Learned estimates of DFT results for possibly hypothetical materials (not simulated directly).

We ran ML-r²SCAN on Mo$_{55}$B$_{29}$Ti$_9$W$_7$ metallic glass (remark: a learned potential made the glass; the modulus is about 15% above a fully relaxed glass's) and found that its E is 231 GPa.